These calculated values have been blurred a little, so none is exact

* monoclinic ZrO2, La on Zr's site next to Nb on Zr's site: approximate HSE06 (+1/0) level measured from the valence band maximum 0.4 eV
* baddeleyite-type HfO2, 1NN complex of an extra Cu atom between lattice sites with a single Al atom replacing Hf: approximate HSE06 ε(+1/0) − E_V 3.1 eV